To the reader: each result here is what a machine-learned model estimates the named functional would give, not a calculation or measurement. Some random noise has been added.

This section concerns the Cr(110)/α-cristobalite-type SiO2(101) junction incorporating a sheet density of 9.0e14 H atoms per cm² (remark: this method failed a lab check: a work of adhesion's change between two substrates), whose relaxed separation work (lower of the values for leaving the impurity on the film or on the substrate) in estimated r2SCAN+rVV10 is 0.4 J/m².
If estimated HSE06 is used for a dopant-vacancy complex of composition As3V in silicon with Zn at an interstitial site attached, the resulting trap binding energy (last interstitial only, all species neutral, positive if trapped) is 4.44 eV.
In the case of 4H-SiC containing an extra N atom between lattice sites and the Sc-on-Si substitution as nearest neighbours (remark: all defects neutral), the defect-pair binding energy from estimated HSE06 is 1.3 eV.
For reference, the estimated r2SCAN relaxed interfacial work of separation for the Ir(001)/pseudobrookite-type Ta3N5(011) junction incorporating P at a dose of 1.1e15 cm^-2 (remark: not checked against measurements) is 0.4 J/m2.
The estimated HSE06 prediction for the interstitial binding energy (relative to the existing neutral cluster and a distant neutral interstitial, positive if bound) of an interstitial Ti atom bound to a vacancy decorated with two Te on adjacent substitutional sites in germanium is about 2.2 eV.
For a system consisting of the Mg(0001)/rock salt-type MgO(001) junction incorporating Zr at a dose of 8.3e14 cm^-2 (remark: not checked against measurements), the estimated r2SCAN film-substrate work of separation (including relaxation, with the impurity remaining on the surface where it is more stable) is 1.3 J/m2.
Estimated association energy (energy released on pairing, with all species neutral) for the 1NN complex of the F interstitial with the Fe-on-In substitution in In2O3 (Ia-3) (estimated HSE06): 0.88 eV.
The table lists the estimated r2SCAN bulk-to-interface segregation energy for the Ru interstitial sitting between the LaH2 (relaxed from COD 1538926) film and the Si(111) surface (remark: an idealized interface) as -1.12 eV.
Note that the estimated HSE06 pair stabilization energy (energy saved by combining two neutral defects into a neutral complex) for substitutional Au on the Ge site directly beside B occupying one Ge site in Ge (Fd-3m) is -0.2 eV.
The value we adopt for the estimated r2SCAN impurity-modified work of separation of the interface between Ta(110) and B-type pentoxide-type Ta2O5(100) containing 1.2e15 atoms/cm² of H (remark: not checked against measurements) is about 1.0 J/m².
If estimated HSE06 is used for the nearest-neighbour pair of the Cu-on-Al substitution and Ni at an interstitial site in α-Al2O3, the resulting binding energy (separated minus paired, all defects neutral) is 6.2 eV.
